Estimates, from a fitted model

ML-estimated a-axis length [Å]
ZnCa3IrO6 (R-3c): 9.59
Ba3Nb2FeO9 (P-3m1): 5.506
HoTl3Si2O7 (P63/mcm): 9.29
GdB0.31Rh3C0.69 (Pm-3m): 4.165
Ca0.7Sr0.3Co1.93As2 (I4/mmm): 3.992
TmSc2Bi4 (I4/mmm): 7.48
Mo13Ho (Fm-3c): 9.48
Ce2Pt2Sn (P4/mbm): 7.89